Task: estimate the ML-r²SCAN+rVV10 shifted to the HSE06 gap result for orthorhombic MnAl2Cl4 (Pbam, #55).
Answer: RI at 589 nm 2.0

Task: estimate the ML-r²SCAN shifted to the HSE06 gap result for triclinic Ca3Sb6Pb16S34 (P1, #1).
Answer: RI at 589 nm 3.4

Q: What does ML-r²SCAN shifted to the HSE06 gap give for rhombohedral chromium trifluoride (R-3c, #167)?
A: The RI at 589 nm is 1.6.

Task: estimate the ML-r²SCAN+rVV10 shifted to the HSE06 gap result for triclinic C26H37ClZn6ReTa (P1, #1).
Answer: RI at 589 nm 1.9

Task: estimate the ML-r²SCAN+U shifted to the HSE06 gap result for K4RaMn2RuF13 (P-1).
Answer: RI at 589 nm 1.6

Q: What does ML-r²SCAN+rVV10 shifted to the HSE06 gap give for Se15H14Cl2N2O2 (P-1)?
A: The RI at 589 nm is 2.5.

Q: What does ML-r²SCAN shifted to the HSE06 gap give for monoclinic Cs3VO2(SeO4)2 (P2/c, #13)?
A: The RI at 589 nm is 1.7.

Q: What does ML-r²SCAN+rVV10 shifted to the HSE06 gap give for orthorhombic Tl2AgMgBr5 (Cmc2_1, #36)?
A: The RI at 589 nm is 2.2.

Q: What does ML-r²SCAN+rVV10 shifted to the HSE06 gap give for triclinic Rb3BaSr2NbO7 (P1, #1)?
A: The RI at 589 nm is 1.9.

Task: estimate the ML-r²SCAN+rVV10 shifted to the HSE06 gap result for LiLu2CuSe4 (R3m).
Answer: RI at 589 nm 2.8

Q: What does ML-r²SCAN shifted to the HSE06 gap give for monoclinic CuMo2SbO8 (C2/c, #15)?
A: The RI at 589 nm is 3.2.

Task: estimate the ML-r²SCAN+rVV10 shifted to the HSE06 gap result for rhombohedral Ac3AsS3 (R3c, #161).
Answer: RI at 589 nm 3.2